Estimates from a network trained on simulations for real and hypothetical materials (not simulated directly):

With ML-r2SCAN+rVV10 with HSE06 band edges, we obtain for As₂Te₃(001) on CuBSe₂(101) a conduction band offset (As₂Te₃ relative to CuBSe₂) of -1.50 eV. Calculations on Ba6Ga2Ag11Sb8P3 (space group Immm) with ML-r2SCAN+rVV10 yield a volume-normalized absorption cross section of a small nanosphere in water (400–700 nm) of 12.5 μm²/μm³. Calculations on monoclinic SrPbI₄ (space group P2/m, #10) with ML-r2SCAN shifted to the HSE06 gap + SOC yield a direct-transition absorption onset at α = 1 × 10⁴ cm⁻¹ of 2.86 eV. Calculations on orthorhombic DyTi₆Se₈ (space group Fmm2, #42) with ML-r²SCAN yield an average sound velocity of 3.31 km/s. Calculations on rhombohedral Co₆Cu₃Se₈S₄ (space group R3m, #160) with ML-r²SCAN yield a longitudinal elastic wave velocity (vl) of 5.03 km/s. With ML-r²SCAN, we obtain for orthorhombic Y₆Al₆Sn₂Ir₂Rh₉ (space group Pmm2, #25) a bulk modulus B of 137 GPa. With ML-r2SCAN+U and HSE06, we obtain for tetragonal AlCaSbO₆ (space group P4₂nm, #102) a largest squared thickness coupling factor of 0.77 %. With ML-r²SCAN, we obtain for orthorhombic Ag₄AuC (space group Amm2, #38) a product of resistivity and electron mean free path along the least favourable axis of 20.2 ×10⁻¹⁶ Ω m². Calculations on trigonal BaLa₄Ti₄O₁₅ (space group P3̄c1, #165) with ML-r²SCAN yield a DOS effective mass md* of the conduction band of 4.3 m0. Calculations on triclinic FeGe₂SbO₆ (space group P1, #1) with ML-r2SCAN+U yield a formation energy with SOC of -1.50 eV atom⁻¹. With ML-r²SCAN, we obtain for Sr3IrCu (space group Pmmn) an energy of the lowest-lying plasmon of 7.0 eV. Calculations on MgFeAl4O8 (space group Cm) with ML-r2SCAN+U yield a band-gap shift per unit pressure of 12 meV/GPa.